Surrogate-model predictions

- rock-salt MgO, Se(i)^+2: ML-r2SCAN hopping barrier for long-range diffusion 1.41 eV
- monoclinic Ga2O3, Al replacing a Ga atom next to a Mo_Ga substitution: ML-predicted HSE06 (remark: shallow levels aren't counted) transition level above valence band (+3/+2) 1.32 eV
- beta-Si3N4, Zr-on-Si substitution as a nearest neighbour of substitutional C on the N site: estimated HSE06 (remark: shallow levels aren't counted) -1/-2 ionization level above the VBM 5.24 eV
- bulk 2H-WS2, Ga atom at an interstitial site carrying total charge +1: surrogate HSE06 migration barrier 1.2 eV
- α-Al2O3, 1NN complex of Cl at a site normally held by O with an interstitial Mn atom: ML-estimated HSE06 equilibrium binding energy at mid-gap -0.24 eV
- cubic GaAs, complex of an extra, interstitial Fe atom and interstitial Na: estimated HSE06 binding energy evaluated at mid-gap 0.04 eV
- zinc-blende GaP, nearest-neighbor pair of Hf on the Ga site and a Be atom occupying a Ga site: estimated HSE06 neutral-state association energy 2.64 eV
- ZrO2 (space group P42/nmc), Mo interstitial carrying total charge +6, tetragonal: estimated r2SCAN migration energy 3.14 eV
- monoclinic HfO2 (space group P21/c), Ba on Hf's site next to Li on Hf's site: ML-HSE06 complex binding energy for total charge 0 2.28 eV
- diamond, Zr substituting for C as a nearest neighbour of Si substituting for C: ML-estimated HSE06 (remark: shallow levels aren't counted) ε(0/-2) measured down from the conduction band edge 0.03 eV
- zinc-blende SiGe (space group F-43m), one Fe atom in place of a host Ge atom and a single Nb atom replacing Ge on neighbouring sites, an ordered alloy: ML-estimated HSE06 binding energy of the neutral pair 0.28 eV
- HfZrO4 (space group Pc), La replacing a Hf atom beside Be in place of one Hf atom, an ordered alloy: estimated HSE06 (remark: shallow levels aren't counted) transition level above valence band (0/-1) 0.99 eV
- α-quartz SiO2, Bi interstitial with charge +1: surrogate HSE06 migration barrier 0.45 eV
- wurtzite GaN, substitutional Ta on the Ga sublattice diffusing with a Ga vacancy carrying total charge -1: surrogate r2SCAN diffusion barrier 2.64 eV
- rutile GeO2, Zr occupying one Ge site adjacent to the O vacancy: ML-HSE06 binding energy in the neutral charge state 0.04 eV
- sphalerite (ZnS), Fe interstitial in the first coordination shell of In substituting for Zn: surrogate HSE06 charge-conserving binding energy for In_Zn(+1) + Fe_i(0) → In_Zn–Fe_i(+1) 0.13 eV
- diamond cubic Si (space group Fd-3m), complex of the Mn interstitial and one Pd atom in place of a host Si atom at nearest-neighbour separation: ML-HSE06 (remark: shallow levels aren't counted) +1/0 level relative to the VBM 0.69 eV
- cubic Y2O3 (space group Ia-3), C_O substitutional defect directly beside N occupying one O site: ML-predicted HSE06 binding energy (positive if they attract) (C_O(+6) + N_O(-1) → C_O–N_O(+5)) 3.73 eV
- hexagonal La2O3 (space group P-3m1), N substituting for O with the Ga_O substitutional defect as its nearest neighbour: ML-predicted HSE06 fixed-charge binding energy (q = 0) 1.51 eV
- CuAu-I ordered InGaAs2, carbon atom at an interstitial site beside yttrium substituting for indium, an ordered alloy: ML-estimated HSE06 (remark: shallow levels aren't counted) +2/0 charge-state transition energy above the VBM 0.24 eV
- BAs (space group F-43m), Ta(i) [+2], zinc-blende: surrogate r2SCAN diffusion barrier 2.15 eV
- crystalline InGaZnO4, with Ga and Zn ordered in rows, Mg on Zn's site next to Y on Ga's site: ML-predicted HSE06 equilibrium binding energy at the conduction band's bottom 0.01 eV
- zinc-blende InP, O at a site normally held by P and Sr on the In sublattice on neighbouring sites: ML-HSE06 E_B (neutral) 2.49 eV
- GaSb (space group F-43m), Ca migration by the interstitial mechanism, zinc-blende, charge +2: ML-predicted r2SCAN energy barrier for diffusion (excluding formation) 1.28 eV
- wurtzite AlN, As on N's site next to B on Al's site: ML-estimated HSE06 binding energy (positive if they attract) (between neutral defects) 1.19 eV
- HfSiO4 (space group I41/amd), vacancy-assisted Te on O sites (with V_O), q = 0, zircon-type: estimated HSE06 migration barrier 4.56 eV
- ZnO, Te on the O site paired with a O vacancy carrying total charge 0, wurtzite: ML-estimated r2SCAN migration barrier 2.87 eV
- 4H-SiC (space group P63mc), Cl in place of one C atom next to Mo at a Si site: estimated HSE06 binding energy (attraction positive) for Cl_C(0) + Mo_Si(-1) → Cl_C–Mo_Si(-1) 1.8 eV
- h-BN (space group P63/mmc), Y occupying one B site paired with substitutional La on the B site at nearest-neighbour distance: ML-HSE06 fixed-charge binding energy (q = -1) 1.07 eV
- rutile TiO2, complex of substitutional S on the O sublattice and a Sc_Ti substitution: ML-estimated HSE06 binding energy (positive if they attract) (Fermi level at the host's own trapped hole's level) 0.49 eV
- bixbyite In2O3 (space group Ia-3), vacant In site next to a single O interstitial: ML-HSE06 (remark: shallow levels aren't counted) ε(+1/0) above the valence band maximum 1.52 eV
- alpha-Ge, In on Ge's site next to Pd on Ge's site: ML-HSE06 binding energy at E_F = the valence band's top 0.7 eV